## monolayer GeS on Zn(10-10)
ML-r²SCAN+rVV10 results
unrelaxed work of separation: 0.52 J/m²

## TiCu8Si6C2S14 [Imm2, No. 44], neutral vacant sulfur site (VS), S-rich limit
ML-r²SCAN+rVV10 results
formation energy: 2.86 eV

## Zr9Mn14Si12C [I4/mcm, No. 140], migration of the manganese vacancy, path: the easiest
ML-r²SCAN on a learned potential's paths results
migration barrier: 1.78 eV

## ZrNi2Si2/diamond(110) stack
ML-r²SCAN results
interface energy: 3.97 J/m²